# Neural-network predictions for real and hypothetical materials (not simulated directly)

amorphous Zr71Si29 oxynitride with 32% N; ML-r²SCAN+rVV10 (remark: a learned potential made the glass); E_form: -2.78 eV atom⁻¹
amorphous tin zinc germanium oxide (Zn/(Sn+Zn+Ge) = 0.12, Ge/(Sn+Zn+Ge) = 0.06); ML-r²SCAN+rVV10 (remark: a learned potential made the glass); E_form: -1.71 eV atom⁻¹
amorphous S23Ge19Ag12Se46; ML-r²SCAN+rVV10 (remark: a learned potential made the glass); E_form: -0.13 eV atom⁻¹
amorphous Si73P20Hf7; ML-r2SCAN (remark: a learned potential made the glass); E_form: 0.08 eV atom⁻¹
amorphous Ga–As–Te (33 at.% Ga, 31 at.% As and 36 at.% Te); ML-r²SCAN+rVV10 (remark: a learned potential made the glass); E_form: -0.18 eV atom⁻¹
amorphous Si86Y14 oxide; ML-r²SCAN+rVV10 (remark: a learned potential made the glass); E_form: -3.08 eV atom⁻¹
amorphous HfLaZrO<sub>x</sub>N<sub>y</sub> (Hf:La:Zr = 57:29:14, O:N = 66:34); ML-r²SCAN+rVV10 (remark: a learned potential made the glass); E_form: -3.01 eV atom⁻¹
amorphous Se85B8Sr7 oxide; ML-r²SCAN+rVV10 (remark: a learned potential made the glass); E_form: -1.25 eV atom⁻¹